The numbers that follow are not calculations or measurements: all are machine-learned estimates of what the specified method would give. Some random noise has been added.

Question: For a pair made of a substitutional Co atom and a substitutional B atom in C (No. 227), what is the binding energy (positive if they attract) (between neutral defects) in ML-estimated HSE06? Answer: 2.4 eV.
Density functional theory with ML-estimated HSE06 puts the binding energy (positive if they attract) (between neutral defects) for the Na–Zr complex (Na_{i}–Zr_{i}) in β-Si3N4 (#176) at 0.84 eV.
With ML-estimated HSE06, the association energy for neutral pair from neutral constituents (positive if bound) for a pair made of a cobalt-on-silicon substitution and vanadium at an interstitial site in 3C-SiC (F-43m, no. 216) is about 3.21 eV.
Entry for a defect pair of O-site As and O-site Bi in cubic indium sesquioxide: ML-estimated HSE06 binding energy (positive if they attract) (between neutral defects) = 0.54 eV.
The ML-estimated HSE06 functional places the binding energy (neutral pair relative to its separate neutral parts, positive if bound) for a single P atom replacing Mo and Pt occupying one Te site on neighbouring sites in 1L-MoTe$_2$ at about 2.3 eV.
